# Learned estimates of DFT results for materials that may not exist (not simulated directly)

ML-DFT (r2SCAN) run on Ca9Sn3O (P4/mmm) finished: phonon free energy at 600 K = -173 meV atom⁻¹